Values estimated by a neural network (not calculations).

We ran ML-r2SCANh on triclinic Sn2Zn6HfO12 (space group P-1) and found that its E_f is -1.99 eV atom⁻¹.